Neural-network predictions for materials that may not exist

When an arsenic atom occupying a germanium lattice site in copper cadmium germanium sulfide (Cu2CdGeS4) (Pmn21) is calculated with ML-r²SCAN with HSE06 band edges (remark: further charges may be stable), the (+/0) CTL above the VBM is 1.0 eV.